Machine-learning estimates for known or invented materials (not simulated directly).

ErCo₃Ni₂ intermetallic (P6/mmm) by ML-r2SCAN => resistivity at 300 K 16.6 μΩ cm
samarium gallium silicide SmGa₂Si₂ (I4/mmm) by ML-r2SCAN => resistivity at 300 K 20.7 μΩ cm
Co₂ZrIn intermetallic (Fm-3m) by ML-PBEsol + spin-orbit coupling => resistivity at 300 K 18.2 μΩ cm
calcium platinum zinc silicide CaPtZnSi₂ (I-4m2) by ML-PBEsol => resistivity at 300 K 13.8 μΩ cm
HfZr3 (P63/mmc) by ML-r2SCAN => resistivity at 300 K 37.5 μΩ cm
yttrium palladium germanide YPdGe₃ (Cmmm) by ML-PBEsol => resistivity at 300 K 35.0 μΩ cm
Ta₃W intermetallic (P4/mmm) by ML-r2SCAN => resistivity at 300 K 11.2 μΩ cm
Hf2Mg4Fe2AgMo2Au (Fddd) by ML-r2SCAN => resistivity at 300 K 51 μΩ cm